Compound  Symmetry  System  Method  Remark  Result
largely disordered RuSc in contact with a-HfO₂  -  -  ML-DFT-r2SCAN  a learned potential made the glass  unrelaxed work of separation 4.42 J/m²
Sc₃Co₄Ga₄  Immm, orthorhombic  (100)-oriented surface  ML-DFT-r2SCAN  -  work function 4.10 eV
CaTiO₃  Pnma, orthorhombic  (001)-oriented surface, from the bulk band edges  ML-DFT-HSE06  -  ionization energy 7.23 eV
interface between TaSi₂ and CdTe(110)  -  -  ML-DFT-r2SCAN  -  interface energy 1.67 J/m²